Estimated by a model fitted to DFT

[estimated r²SCAN+rVV10] D88 pentatitanium trisilicide (10-10) on a face-centered cubic lead (111) substrate: work of separation = 2.32 J/m²
[estimated r²SCAN+rVV10] triclinic In4Sn3O12 (001) on a tetragonal cadmium diarsenide (100) substrate: work of separation = 1.09 J/m²
[estimated r²SCAN+rVV10] hexagonal Pd2Ge (11-21) on a hexagonal hafnium (10-11) substrate: work of separation = 3.91 J/m²
[estimated r²SCAN+rVV10] R32 Ni3S2(01-12) on Fm-3m Ag(110): work of separation = 2 J/m²
[estimated r²SCAN+rVV10] Pbcn V2C(110) on Pm-3m Ti3InN(110): work of separation = 5.3 J/m²
[estimated r²SCAN+rVV10] face-centered cubic gold (110) on a trigonal Ti3O (10-11) substrate: work of separation = 4.07 J/m²
[estimated r²SCAN+rVV10] C11b TaNi2 (110) on a cubic Cu3Au (111) substrate: work of separation = 3.98 J/m²
[estimated r²SCAN+rVV10] tetragonal strontium molybdate (001) on an orthorhombic perovskite yttrium scandate (100) substrate: work of separation = 1.14 J/m²
[estimated r²SCAN+rVV10] pyrochlore bismuth ruthenate (111) on a fluorite-type dysprosium dihydride (111) substrate: work of separation = 3.57 J/m²
[estimated r²SCAN+rVV10] CuAu (101) in contact with sodium tantalate (001) (remark: this method failed a lab check: a work of adhesion's change between two substrates): work of separation = 0.7 J/m²
[estimated r²SCAN+rVV10] cubic YZn (110) on a trigonal CaCd2As2 (10-11) substrate (remark: this method failed a lab check: work of separation): work of separation = 1.65 J/m²
[estimated r²SCAN+rVV10] hexagonal Hf3Al3C5 (0001) on a cubic zirconium carbide (100) substrate: work of separation = 2.5 J/m²
[estimated r²SCAN+rVV10] thortveitite-type indium disilicate (110) on an orthorhombic AlO2H (100) substrate: work of separation = 0.69 J/m²
[estimated r²SCAN+rVV10] orthorhombic zirconium monosilicide (001) on an orthorhombic molybdenum diphosphide (010) substrate: work of separation = 2.17 J/m²
[estimated r²SCAN+rVV10] NaCl-type holmium monosulfide (100) on a hexagonal hafnium diboride (11-20) substrate: work of separation = 2.12 J/m²
[estimated r²SCAN+rVV10] P63/mmc Ru(0001) on Cmcm NiB(111): work of separation = 4.51 J/m²